Formula & Symmetry & Functional & Result \\
\hline
RbLiPdF$_6$(100) surface & C2, #5 & ML-DFT-r2SCAN & surface energy γ 0.23 J m-2 \\
Co$_3$Ge$_3$Ru$_2$Pt$_2$ & I4/mcm, #140 & ML-DFT-r2SCAN & E$_{form}$ -0.12 eV atom⁻¹ \\